The following values are all machine-learning estimates of the named functional's results, rather than calculations or measurements. Some random noise has been added.

For one As atom in place of a host Si atom at the plane of contact between NbGe2 and Si(001) (remark: an idealized interface), the estimated r2SCAN interfacial dopant segregation energy is -0.6 eV.
Checked the estimated r2SCAN segregation energy for a single Ru interstitial at the interface between PtGe2 and Si(110) (remark: an idealized interface) and got -2.2 eV.
Estimated HSE06 predicts the defect binding energy (pair and separate parts all uncharged, positive means bound) for a defect pair in germanium with substitutional La next to Ca substituting for Ge to be about 2.5 eV.
Note that the estimated r2SCAN solute segregation energy (energy with the dopant at its preferred interface site less that with it in the semiconductor) for Al on the Si sublattice at the interface that Si(001) forms with HfN (remark: an idealized interface) is -1.0 eV.
Modelling Ge containing the Ta_i defect attached to a vacancy with one P on neighbouring lattice sites with estimated HSE06, one finds that the interstitial trapping energy (energy before capture minus energy after, neutral charge states throughout) is 3.76 eV.
Using estimated HSE06, we find that the neutral-pair binding energy for Br at a site normally held by C and Cu on the Si sublattice on neighbouring sites in SiC (F-43m) is about 4.7 eV.
For a single Co interstitial at an interface site in the amorphous Al0.6Si0.4O1.7/Si(001) stack (remark: an idealized interface; a learned potential made the glass), estimated r2SCAN gives the energy of segregation (dopant at the optimal interface site minus dopant in the semiconductor) as 0.3 eV.
The pair binding energy that estimated HSE06 assigns to the Ti interstitial and Pd at an interstitial site on neighbouring sites in ZrO2 (remark: all defects neutral) is 1.20 eV.
This section concerns the K(110)/Ta-ended tungsten carbide-type TaN(0001) stack with a sheet density of 6.7e14 Cl atoms per cm² between the layers (remark: not checked against measurements), whose work of separation (relaxed, with the impurity staying on whichever surface gives the lower energy) in estimated r2SCAN is about 0.4 J/m2.
